Estimated by a model fitted to DFT

At the surrogate r2SCAN+rVV10 level, hexagonal HfB2(10-11) on hexagonal MgB2(10-10) shows a work of separation of 4 J/m².
According to surrogate r2SCAN+rVV10, Fd-3m LuRh2(100) on P63/mmc MnAs(10-10) has a work of separation of 2.7 J/m².
According to surrogate r2SCAN+rVV10, hexagonal Zr(10-10) on tetragonal In(001) has a work of separation of 2.52 J/m².
At the surrogate r2SCAN+rVV10 level, cubic Cu(110) on cubic LaMg3(100) shows a work of separation of 2.34 J/m².
According to surrogate r2SCAN+rVV10, orthorhombic BaGeO3(001) on SnSe(100) [Pnma] has a work of separation of 0.5 J/m².
According to surrogate r2SCAN+rVV10, tetragonal TiGa3(101) on tetragonal TiAl3(101) has a work of separation of 4 J/m².
According to surrogate r2SCAN+rVV10, tetragonal MnPt(001) on tetragonal HfO2(001) (remark: this method failed a lab check: work of separation) has a work of separation of 1.57 J/m².
According to surrogate r2SCAN+rVV10, P63/mmc Zr(10-10) on Pm-3m RuAl(100) has a work of separation of 5.82 J/m².
At the surrogate r2SCAN+rVV10 level, the Sr(001)/BN(0001) (layered boron nitride structure) interface (remark: this method failed its lab check) shows a work of separation of 0.26 J/m².
According to surrogate r2SCAN+rVV10, F-43m CdTe(111)B on P-3m1 CaMg2Bi2(0001) has a work of separation of 0.92 J/m².
At the surrogate r2SCAN+rVV10 level, tetragonal MoO2(100) on orthorhombic ZrSi(111) shows a work of separation of 2.14 J/m².
According to surrogate r2SCAN+rVV10, hexagonal C(0001) on monoclinic MgV2O6(001) (remark: this method failed a lab check: work of separation) has a work of separation of 0.27 J/m².
At the surrogate r2SCAN+rVV10 level, tetragonal WO3(001) on cubic LaAlO3(100) shows a work of separation of 1.34 J/m².
According to surrogate r2SCAN+rVV10, cubic YIr2(110) on cubic MgS(100) (remark: this method failed a lab check: work of separation) has a work of separation of 1.73 J/m².
At the surrogate r2SCAN+rVV10 level, cubic AcH2(111) on cubic PdAs2(111) shows a work of separation of 2.7 J/m².
According to surrogate r2SCAN+rVV10, cubic TiRe(100) on tetragonal NbGa3(101) has a work of separation of 4.88 J/m².